{"compound": "La9 Ni2 Pd4 Sn9 Tl6", "space_group": "P-62m", "method": "ML-r²SCAN", "−Re(ε)/Im(ε) at a wavelength of 633 nm": 0.07}
{"compound": "Ba3Mn2Ga2Ag2 intermetallic", "space_group": "R-3m", "method": "ML-r²SCAN", "−Re(ε)/Im(ε) at a wavelength of 633 nm": 0.25}